Surrogate-model predictions

| crystal | functional | remark | work of separation W_sep [J m-2] |
|---|---|---|---|
| Pt(001)–B-terminated aluminium diboride-type YB₂(0001) interface | surrogate r2SCAN+rVV10 | this method has passed no lab check, and failed one on pairs that react | 5.3 |
| MgAu(110) on a FeSi(100) substrate | surrogate r2SCAN+rVV10 | this method failed a lab check: work of separation | 2.5 |
| Pnma IrSi(010) on P63/mmc Cr2AlC(10-10) | surrogate r2SCAN+rVV10 | - | 2.5 |
| NiSi₂(111) on a TaN(101̄0) (P6̄2m) substrate | surrogate r2SCAN+rVV10 | - | 3 |
| P4/mmm FePt(001) on P63/mmc Ti2AlC(0001) | surrogate r2SCAN+rVV10 | - | 5.2 |
| Ca(111) on a CaS(100) substrate | surrogate r2SCAN+rVV10 | this method failed a lab check: work of separation | 0.5 |
| ZrMo₂(110) on a C-type Pr₂O₃(110) substrate | surrogate r2SCAN+rVV10 | this method failed a lab check: work of separation | 2.2 |
| P63/mmc Dy(10-10) on Im-3m Nb(100) | surrogate r2SCAN+rVV10 | - | 2.9 |
| MgTe₂O₅(110) on a PbSe(100) substrate | surrogate r2SCAN+rVV10 | - | 0.5 |
| P63/mmc Ho(10-10) on R-3m RbDyO2(10-14) | surrogate r2SCAN+rVV10 | this method failed a lab check: work of separation | 1.5 |
| TiRu(100) on a La₂O₂Te(103) substrate | surrogate r2SCAN+rVV10 | this method failed a lab check: work of separation | 1.9 |
| hexagonal Co(101̄1) on a BaPd(111) substrate | surrogate r2SCAN+rVV10 | - | 2 |